Surrogate-model predictions

Formula, Symmetry, System, Functional, Remark, Result
α-beryllium oxide, -, (Hᵢ + Sr_Be) complex, ML-predicted hybrid DFT (HSE06), shallow levels aren't counted, (2+/+) level relative to the valence band maximum 0.11 eV
cubic indium oxide, -, (Hᵢ + I_O) complex, ML-predicted hybrid DFT (HSE06), shallow levels aren't counted, (4+/2+) level relative to the valence band maximum 0.28 eV
A-type lanthanum oxide, -, (Cuᵢ + C_O) complex, ML-estimated hybrid DFT (HSE06), shallow levels aren't counted, (3+/+) level relative to the valence band maximum 2.8 eV
zinc-blende ZnS, F-43m, (Hᵢ + Se_S) complex, estimated hybrid DFT (HSE06), shallow levels aren't counted, (+/−) level relative to the valence band maximum 2.21 eV
monoclinic hafnium oxide, -, (V_O + Mo_Hf) complex, ML-predicted hybrid DFT (HSE06), shallow levels aren't counted, (−/2−) level relative to the valence band maximum 4.89 eV
zinc-blende AlAs, F-43m, Br on As's site next to Sc on Al's site, ML-hybrid DFT (HSE06), shallow levels aren't counted, (2+/+) level relative to the valence band maximum 1.39 eV
rutile tin dioxide, P4₂/mnm, (Si_Sn + Al_Sn) complex, ML-hybrid DFT (HSE06), shallow levels aren't counted, (0/−) level relative to the valence band maximum 1.2 eV
wurtzite aluminum nitride, P6₃mc, (Niᵢ + Nᵢ) complex, estimated hybrid DFT (HSE06), shallow levels aren't counted, (2+/+) level relative to the valence band maximum 1.01 eV
alpha-alumina, R-3c, (Sr_Al + As_O) complex, ML-hybrid DFT (HSE06), shallow levels aren't counted, (4+/2+) level relative to the valence band maximum 1.56 eV
α-quartz germanium dioxide, -, (Naᵢ + C_Ge) complex, ML-hybrid DFT (HSE06), shallow levels aren't counted, (2+/+) level relative to the valence band maximum 0.25 eV
hexagonal boron nitride, -, (Kᵢ + C_B) complex, estimated hybrid DFT (HSE06), shallow levels aren't counted, (+/0) level relative to the valence band maximum 3.55 eV
zinc-blende indium phosphide, F-43m, (Si_P + Li_In) complex, ML-estimated hybrid DFT (HSE06), shallow levels aren't counted, (2+/+) level relative to the valence band maximum 0.15 eV
zinc-blende gallium arsenide, F-43m, (Crᵢ + Zn_Ga) complex, surrogate hybrid DFT (HSE06), shallow levels aren't counted, (+/0) level relative to the valence band maximum 0.49 eV
diamond cubic Si, Fd-3m, interstitial F next to interstitial Mn, ML-hybrid DFT (HSE06), shallow levels aren't counted, (2+/+) level relative to the valence band maximum 0.09 eV
monoclinic ZrO2, P21/c, Li on Zr's site next to Si on Zr's site, estimated hybrid DFT (HSE06), shallow levels aren't counted, (−/3−) level relative to the valence band maximum 1.83 eV
MgO, Fm-3m, interstitial H next to interstitial H, ML-hybrid DFT (HSE06), shallow levels aren't counted, (0/2−) level relative to the valence band maximum 5.98 eV